{"formula": "barium difluoride (BaF2)", "sg": "No. 225", "case": "(111) surface, from the bulk band edges", "xc": "ML-r2SCAN", "valence band maximum below the vacuum level [eV]": 7.98}
{"formula": "BaSr2BeS4", "sg": "No. 63", "case": "(001) surface, from the bulk band edges", "xc": "ML-r2SCAN", "valence band maximum below the vacuum level [eV]": 4.76}
{"formula": "TiGe2O6", "sg": "No. 15", "case": "(110) surface, from the bulk band edges", "xc": "ML-HSE06", "valence band maximum below the vacuum level [eV]": 8.77}
{"formula": "CaPdSe2", "sg": "No. 63", "case": "(110) surface, from the bulk band edges", "xc": "ML-HSE06", "valence band maximum below the vacuum level [eV]": 4.79}
{"formula": "YN", "sg": "Fm-3m", "case": "(331) surface, from the bulk band edges", "xc": "ML-HSE06", "valence band maximum below the vacuum level [eV]": 3.45}
{"formula": "Ba8V8Sn2O27", "sg": "No. 12", "case": "(10-1) surface, from the bulk band edges", "xc": "ML-HSE06", "valence band maximum below the vacuum level [eV]": 4.28}
{"formula": "Cd2HfO4", "sg": "Imma", "case": "(110) surface, from the bulk band edges", "xc": "ML-HSE06", "valence band maximum below the vacuum level [eV]": 6.38}
{"formula": "Cu2CdGeSe2S2", "sg": "No. 5", "case": "(110) surface, from the bulk band edges", "xc": "ML-r2SCAN", "valence band maximum below the vacuum level [eV]": 5.18}
{"formula": "niobium dioxide fluoride (NbO2F)", "sg": "No. 166", "case": "(10-17) surface, from the bulk band edges", "xc": "ML-HSE06", "valence band maximum below the vacuum level [eV]": 10.11}
{"formula": "PdHf7O16", "sg": "Cc", "case": "(100) surface, from the bulk band edges", "xc": "ML-r2SCAN", "valence band maximum below the vacuum level [eV]": 6.95}
{"formula": "copper indium ditelluride (CuInTe2)", "sg": "No. 33", "case": "(010) surface, from the bulk band edges", "xc": "ML-r2SCAN", "valence band maximum below the vacuum level [eV]": 4.71}
{"formula": "V6Zn2FeO12", "sg": "No. 227", "case": "(100) surface, from the bulk band edges", "xc": "ML-HSE06", "valence band maximum below the vacuum level [eV]": 4.53}
{"formula": "TiTlPb2Br8", "sg": "No. 63", "case": "(130) surface, from the bulk band edges", "xc": "ML-HSE06", "valence band maximum below the vacuum level [eV]": 6.53}
{"formula": "Sr2Mg(AlO3)2", "sg": "C2/m", "case": "(001) surface, from the bulk band edges", "xc": "ML-HSE06", "valence band maximum below the vacuum level [eV]": 4.70}
{"formula": "GaCrSnO6", "sg": "No. 102", "case": "(110) surface, from the bulk band edges", "xc": "ML-r2SCAN", "valence band maximum below the vacuum level [eV]": 6.73}
{"formula": "BaCa2O3", "sg": "No. 71", "case": "(103) surface, from the bulk band edges", "xc": "ML-r2SCAN", "valence band maximum below the vacuum level [eV]": 3.63}